Estimates for ideal, clean interfaces

Zr(0001) on LaAlO3(10−10) (rhombohedral perovskite structure) | ML-estimated r2SCAN+rVV10 (remark: this method failed a lab check: a work of adhesion's change between two substrates) | work of separation: 2.47 J/m²
CdCN2(11-20)/BaCO3(101) junction | ML-estimated r2SCAN+rVV10 | work of separation: 0.86 J/m²